# Predictions of a model fitted to DFT for possibly hypothetical materials

Crystal; Space group; System; Functional; Remark; Result
BaLaGa2Si2; P6_3/mmc, No. 194; -; ML-r²SCAN; -; modulus of rigidity 50 GPa
amorphous Hf88B12 (at.%); -; -; ML-r²SCAN; a learned potential made the glass; mass density 13.2 g/cm^3
BaCaReN3; P3c1, No. 158; -; ML-r²SCAN; -; electron effective mass m* 1.5 m₀
Ce12Nb8Re5C16; P4mm, No. 99; -; ML-r²SCAN; -; modulus of rigidity 73 GPa
HfSiO4; P-1; interstitial Si; ML-r²SCAN with HSE06 band edges; further charges may be stable; (1+/0) charge transition level above the VBM 4.7 eV
Ge3N4; P63/m; Cr on Ge's site; ML-HSE; further charges may be stable; (0/1-) charge transition level above the VBM 2.8 eV
CdS/GaP0.25As0.75, pseudomorphic on InP(001); -; -; ML-HSE06 + SOC; this method failed a lab check; valence band offset of CdS with respect to GaAs0.75P0.25 -1.4 eV
NiSi(011) (MnP structure) covered by Ca(001); -; -; ML-r²SCAN+rVV10; this method failed a lab check; work of separation 2.4 J m⁻²
amorphous Si67Mg23Te10 oxide; -; -; ML-r²SCAN+rVV10; a learned potential made the glass; elastic modulus 69 GPa
Cu2SnSiTe2S2; C2, No. 5; -; ML-HSE; -; estimated E_gap 1.2 eV
RbB4CN3; Pmma; (201) surface; ML-r²SCAN; -; valence band maximum below the vacuum level 3.0 eV
amorphous Ga16Sb13Te29Se42 (at.%); -; -; ML-r²SCAN+D3; a learned potential made the glass; estimated band gap E_g excluding band-tail states 1.2 eV
SiO2/HfO2 (amorphous, oxide dipole layer with Rb/Ba = 50/50); -; -; ML-r²SCAN; "a learned potential made the glass; this method failed a lab check; the HfO2 is largely crystalline"; Vth change -1.83 V
NeNa4Ag2AsP3; P-1, No. 2; -; ML-r²SCAN; -; estimated E_gap 0.7 eV
cubic CuI(110)/SiO2(001) (P4_12_12), coincidence cell 2; -; -; ML-r²SCAN+rVV10 with HSE06 band edges; -; valence band offset of CuI with respect to SiO2 3.6 eV
CrFe14Ge; Cmmm, No. 65; -; ML-r²SCAN; -; unscreened plasma frequency 3.7 eV